{"formula": "Ag (001) bonded to YSi (010) (CrB structure)", "xc": "ML-r2SCAN+rVV10", "remark": "this method failed a lab check", "work of separation [J/m²]": 1.82}
{"formula": "crystalline Ru3W electrode on amorphous HfSiO4, with 2 O/nm² at the interface", "xc": "ML-DFT-r2SCAN", "remark": "a learned potential made the glass; this method failed a lab check", "effective work function [eV]": 4.76}
{"formula": "LaAuBi2", "sg": "P4/nmm", "xc": "ML-DFT-r2SCAN", "resistivity at 300 K [μΩ cm]": 42.4}
{"formula": "Nd7S6Cl9", "sg": "#148", "case": "(10-10) slab", "xc": "ML-r2SCAN+rVV10", "remark": "4f levels left out", "ionization potential [eV]": 6.30}
{"formula": "PbCO3", "sg": "#62", "case": "O monovacancy (V_O), at the allowed chemical potentials that minimize its formation energy", "xc": "ML-r2SCAN with HSE06 band edges", "remark": "further charges may be stable", "formation energy with Fermi level in mid gap [eV]": 1.33}
{"formula": "amorphous Si59B24Ge17 oxide", "xc": "ML-DFT-r2SCAN", "remark": "a learned potential made the glass", "static dielectric constant": 3.98}
{"formula": "Ge7ZrSn8Te16", "sg": "#12", "xc": "ML-r2SCAN+rVV10", "shear modulus [GPa]": 29.1}
{"formula": "Au4Sn7CaBa", "sg": "#11", "xc": "ML-DFT-r2SCAN", "estimated band gap [eV]": 0.00}
{"formula": "amorphous Si63Y21Ta11Ti5 oxide", "xc": "ML-DFT-HSE06", "remark": "a learned potential made the glass", "estimated gap with tail states [eV]": 4.96}
{"formula": "Ca2SnO4 (010)/La2Pd2O5 (100) interface, lattice match 2", "xc": "ML-r2SCAN+rVV10", "remark": "this method failed a lab check", "work of separation [J/m²]": 1.71}
{"formula": "Al2Mn", "sg": "#65", "xc": "ML-DFT-r2SCAN", "resistivity at 300 K [μΩ cm]": 28.0}
{"formula": "I4/m Nb5Se4(110) on Fm-3m ThO2(111)", "xc": "ML-r2SCAN+rVV10 with HSE06 band edges", "remark": "this method failed a lab check", "electron barrier [eV]": 2.08}
{"formula": "Al3Cu2Sr", "sg": "#191", "case": "(10-10) slab", "xc": "ML-RPBE", "adsorption energy of H by RPBE [eV]": -0.40}
{"formula": "cubic CdSe (111)A grown on CaSe (100)", "xc": "ML-r2SCAN+rVV10 with HSE06 band edges", "valence offset (film less substrate) [eV]": 0.29}
{"formula": "Mo4InK5O16", "sg": "#15", "case": "temp. 300 K", "xc": "ML-DFT-r2SCAN", "isotopically pure lattice thermal conductivity [W/(m K)]": 0.66}
{"formula": "ZrTe2 (0001) on AlGaN2 (010) [wurtzite (10-10)]", "xc": "ML-r2SCAN+rVV10 with HSE06 band edges", "remark": "this method failed a lab check", "electron barrier [eV]": 2.66}